Throughout this document, values are a machine-learned model's estimates of what the named functional would produce, not calculations or measurements. Some random noise has been added.

Estimated pair binding energy (energy of the isolated neutral defects minus that of the neutral pair) for the Ag_Ge substitutional defect and Se substituting for Ge side by side in SiGe, ordered as zinc blende (the real alloy is random) (ML-predicted HSE06): 1.1 eV.
ML-predicted HSE06 | substitutional Cr on the Ge site next to an empty Si lattice site in SiGe (F-43m) | binding energy (separated minus paired, all defects neutral) | 2.0 eV
At the ML-predicted r2SCAN level, the bulk-to-interface transfer energy (dopant energy at the best interface site minus that in the semiconductor) for the Ga-on-Si substitution in the interfacial region of LaSe/Si(111) (remark: an idealized interface) is about -0.92 eV.
According to ML-predicted r2SCAN+rVV10, the relaxed work of adhesion for the interface between Fe(110) and La-ended La2SiO5(010) (X1 oxyorthosilicate structure) containing O at a dose of 6.5e14 cm^-2 (remark: this method failed a lab check: a work of adhesion's change between two substrates) equals 1.02 J/m².
The entry for V(110) on K-ended cubic perovskite-type KMgF3(001) with S at a coverage of 0.19 ML where the two meet (remark: this method failed a lab check: a work of adhesion's change between two substrates) records the ML-predicted r2SCAN+rVV10 relaxed work of separation as 0.4 J/m2.
In the case of one Ta atom in an interstitial position and Mg substituting for Ge in adjacent positions in the germanium lattice (remark: all defects neutral), the defect-defect binding energy from ML-predicted HSE06 is 1.83 eV.
With the ML-predicted r2SCAN+rVV10 functional, the interfacial work of separation (both surfaces relaxed, impurity retained by the one that binds it more strongly) for Cu(111) deposited over an amount of H equivalent to 0.44 ML on Ta-ended tungsten carbide-type TaN(0001) (remark: this method has passed no lab check, and failed one on pairs that react) works out to 2.8 J/m².
The ML-predicted r2SCAN prediction for the dopant segregation energy (best interface site relative to the semiconductor interior, negative if the interface is preferred) of In occupying one Si site at the boundary between SiGe(001) and a film of amorphous La0.6Sc0.4O1.5 (remark: an idealized interface; a learned potential made the glass) is -0.41 eV.
Note that the ML-predicted HSE06 pair binding energy (neutral charge states, negative if unbound) for the B_i defect and the Ga-on-Si substitution on neighbouring sites in Si is about 1.37 eV.
Turning to an extra vanadium atom on the monolayer and an added Zn atom on top of the layer in adjacent positions in the monolayer MoTe2 lattice (remark: all defects neutral), the ML-predicted HSE06 pairwise binding energy amounts to 1.6 eV.
Evaluating the binding energy (neutral pair relative to its separate neutral parts, positive if bound) for the nearest-neighbour configuration of the N-on-Si substitution and a single F atom replacing Si in SiGe (F-43m) with ML-predicted HSE06 gives 1.2 eV.
